Machine-learning estimates, not calculations

[ML-estimated r²SCAN+rVV10] Im-3 IrSb3(110) on Pa-3 RuTe2(110): work of separation = 1.6 J/m²
[ML-estimated r²SCAN+rVV10] Au(001) on NiGe(111) (MnP structure) (remark: this method has passed no lab check, and failed one on pairs that react): work of separation = 2.35 J/m²